Approximate values: calculated results with some random noise added.

Result for Be dissolved in Cu at 400 K, approximate r2SCAN meta-GGA level, segregation energy at the deepest site: about -0.65 eV.
For the Cl$_{C}$–N$_{i}$ pair in 4H-SiC (remark: N_i can rearrange into a lower defect), we find the approximate r2SCAN meta-GGA binding energy (positive if they attract) (Cl_C(0) + N_i(-1) → Cl_C–N_i(-1)) to be about 2.3 eV.
Approximate dielectric-dependent hybrid with spin–orbit coupling electron barrier from the first layer into the second for the interface of KTaO$_{3}$ with PbSn$_{0.5}$Ti$_{0.5}$O$_{3}$ on a (001) PbSn$_{0.5}$Ti$_{0.5}$O$_{3}$ substrate (remark: this method failed a lab check: barrier for electrons): 0.47 eV.
Modelling the H$_{i}$ defect in hexagonal BN with approximate PBE0, one finds that the transition level above valence band (+1/-1) is about 3.41 eV.
Based on approximate HSE06 hybrid DFT, the binding energy (positive if they attract) (Fermi level at mid-gap) for the Pt$_{Si}$–Te$_{Si}$ pair in Si is estimated at about 1.44 eV.
When the B$_{Mg}$–Li$_{Mg}$ pair in MgO is treated with approximate PBE0, the transition level above valence band (0/-1) is about 6.53 eV.
The predicted transition level above valence band (+2/+1) for F on O's site next to Zr on Sc's site in cubic Sc2O3 (Ia-3), using approximate HSE06 hybrid DFT, is 4.68 eV.
When V$_{Ti}$-mediated Pd$_{Ti}$ diffusion in hcp Ti is treated with approximate r2SCAN meta-GGA, the solute-vacancy binding energy (positive if they attract) is 0.1 eV.
Our approximate HSE06 with spin–orbit coupling estimate of the segregation energy from the bulk for In for Ge in plane 5 (site 3, with 2 Ge and 2 Si as neighbours) at a contact of amorphous Ti0.50(Si,Ge)0.50 on Si0.5Ge0.5, sample 10 is about -0.41 eV.
For the Sc$_{Hf}$–Y$_{Hf}$ pair in ferroelectric orthorhombic HfO$_{2}$ (remark: the host may rearrange around Sc_Hf–Y_Hf(0)), approximate HSE06 hybrid DFT gives the binding energy (positive if they attract) (between neutral defects) as about 0.93 eV.
What does approximate HSE06 hybrid DFT give for the binding energy (positive if they attract) (Fermi level at mid-gap) of S on Si's site next to Te on Si's site in diamond cubic Si (Fd-3m)? about 1.3 eV.
We consider As dissolved in Ti at 900 K, for which the approximate r2SCAN meta-GGA segregation energy at the deepest site is -0.44 eV.
Entry for the S$_{O}$–Si$_{Hf}$ pair in monoclinic HfO$_{2}$ (P2$_{1}$/c) (remark: a level of S_O–Si_Hf may be missing): approximate HSE06 hybrid DFT metastable transition level below conduction band (+2/+1) = about 2.98 eV.
Within the approximate r2SCAN meta-GGA approximation, the metastable transition level above valence band (+3/+2) for the Ga$_{Zn}$–Sn$_{Zn}$ pair in ZnO takes the value 1.10 eV.
Estimated energy relative to the main interface site (in place of Si, in the third atomic layer of Si) for Al in place of Ge or Si at the interface of Si0.75Ge0.25 on Si(001) (1.69×10¹⁴ per cm²) (remark: the alloy is an ordered stand-in) (approximate r2SCAN meta-GGA): 0.1 eV.
Note that the approximate r2SCAN meta-GGA migration barrier (along [0 0 1]) for vanadium interstitial migration in β-Ga$_{2}$O$_{3}$ (triply positive, unpaired electrons: 2) (remark: In r2SCAN a form with the displaced host atom further from the guest, or the host further rearranged, lies up to 0.2 eV below the lowest compact form) is 0.68 eV.
The approximate r2SCAN+rVV10 with HSE06 band edges value of the valence offset (film less substrate) for a Bi$_{12}$GeO$_{20}$ (110) [I23]/Dy$_{2}$O$_{3}$ (110) [Ia$\bar{3}$] junction (remark: 4f levels left out) is about 0.70 eV.
